Task: estimate the ML-r²SCAN+rVV10 result for amorphous As50Se17S33 (remark: a learned potential made the glass).
Answer: Young's modulus 15.8 GPa

Q: What does ML-r²SCAN+rVV10 give for amorphous Al77Ge12La11 oxide (remark: a learned potential made the glass)?
A: The Young's modulus is 130 GPa.

Q: What does ML-r²SCAN+rVV10 give for melt-quenched amorphous Al$_{15.4}$Si$_{14.2}$Zr$_{6.3}$B$_{5.8}$O$_{29.1}$N$_{29.1}$ (remark: a learned potential made the glass)?
A: The Young's modulus is 156 GPa.

Q: What does ML-r²SCAN+rVV10 give for melt-quenched amorphous silicon-arsenic-tellurium (32 at.% Si, 38 at.% As and 30 at.% Te) (remark: a learned potential made the glass)?
A: The Young's modulus is 29.0 GPa.

Task: estimate the ML-r²SCAN+rVV10 result for melt-quenched amorphous Sn$_{18.5}$Zr$_8$Zn$_{7.6}$Ga$_{2.2}$O$_{63.8}$ (remark: a learned potential made the glass).
Answer: Young's modulus 124 GPa

Task: estimate the ML-r2SCAN result for amorphous nickel-gold-boron (47 at.% Ni, 40 at.% Au and 13 at.% B) (remark: a learned potential made the glass; the modulus is about 15% above a fully relaxed glass's).
Answer: Young's modulus 80 GPa

Q: What does ML-r²SCAN+rVV10 give for melt-quenched amorphous Zn$_{17.2}$Si$_{11.3}$Ge$_{10.5}$O$_{60.9}$ (remark: a learned potential made the glass)?
A: The Young's modulus is 72 GPa.

Task: estimate the ML-r²SCAN+rVV10 result for amorphous Si47W31N22 at 2.664 g/cm³ (remark: a learned potential made the glass).
Answer: Young's modulus 214 GPa

Task: estimate the ML-r²SCAN+rVV10 result for melt-quenched amorphous In$_{15.2}$Y$_{14.4}$Ga$_{10.4}$O$_{60}$ (remark: a learned potential made the glass).
Answer: Young's modulus 109 GPa

Q: What does ML-r²SCAN+rVV10 give for melt-quenched amorphous germanium-tellurium-sulfur (35 at.% Ge, 29 at.% Te and 36 at.% S) (remark: a learned potential made the glass)?
A: The Young's modulus is 21.3 GPa.

Q: What does ML-r²SCAN+rVV10 give for amorphous In78Si18Mg4 oxide (remark: a learned potential made the glass)?
A: The Young's modulus is 100 GPa.

Q: What does ML-r²SCAN+rVV10 give for melt-quenched amorphous germanium-tellurium-sulfur (25 at.% Ge, 9 at.% Te and 66 at.% S) (remark: a learned potential made the glass)?
A: The Young's modulus is 13.5 GPa.

Q: What does ML-r²SCAN+rVV10 give for melt-quenched amorphous tungsten-silver-selenium (34 at.% W, 7 at.% Ag and 59 at.% Se) (remark: a learned potential made the glass)?
A: The Young's modulus is 47.2 GPa.

Q: What does ML-r²SCAN+rVV10 give for melt-quenched amorphous N:H (25 at.% H, mass density 2.146 g cm⁻³) (remark: a learned potential made the glass)?
A: The Young's modulus is 116 GPa.

Q: What does ML-r²SCAN+rVV10 give for melt-quenched amorphous Ga$_{24.6}$Al$_{7.3}$Zn$_{5.3}$Si$_{3.2}$O$_{59.6}$ (remark: a learned potential made the glass)?
A: The Young's modulus is 110 GPa.

Q: What does ML-r²SCAN+rVV10 give for amorphous Ge25As23Te52 (remark: a learned potential made the glass)?
A: The Young's modulus is 22.3 GPa.

Task: estimate the ML-r²SCAN+rVV10 result for melt-quenched amorphous Zr$_{17.5}$Al$_{11.5}$Hf$_{4.1}$Y$_{4.1}$O$_{55.3}$N$_{7.5}$ (remark: a learned potential made the glass).
Answer: Young's modulus 143 GPa

Q: What does ML-r²SCAN+rVV10 give for melt-quenched amorphous Sc$_{43.4}$O$_{39.6}$N$_{17}$ (remark: a learned potential made the glass)?
A: The Young's modulus is 145 GPa.

Q: What does ML-r²SCAN+rVV10 give for melt-quenched amorphous Zr$_{28}$Si$_{3.7}$Ti$_{1.7}$O$_{66.7}$ (remark: a learned potential made the glass)?
A: The Young's modulus is 131 GPa.

Q: What does ML-r²SCAN+rVV10 give for melt-quenched amorphous Si$_{25.7}$Zr$_{5.3}$Ti$_{2.3}$O$_{66.7}$ (remark: a learned potential made the glass)?
A: The Young's modulus is 65 GPa.

Task: estimate the ML-r²SCAN+rVV10 result for amorphous Hf48Si38Zr14 oxynitride with 39% N (remark: a learned potential made the glass).
Answer: Young's modulus 145 GPa

Q: What does ML-r²SCAN+rVV10 give for melt-quenched amorphous Ba$_{19.7}$Zn$_{14.5}$In$_{12.6}$O$_{53.2}$ (remark: a learned potential made the glass)?
A: The Young's modulus is 56 GPa.

Task: estimate the ML-r2SCAN result for melt-quenched amorphous titanium-nitrogen (28 at.% Ti and 72 at.% N) (remark: a learned potential made the glass; the modulus is about 15% above a fully relaxed glass's).
Answer: Young's modulus 125 GPa

Q: What does ML-r2SCAN give for amorphous Co62Fe20B18 (remark: a learned potential made the glass; the modulus is about 15% above a fully relaxed glass's)?
A: The Young's modulus is 175 GPa.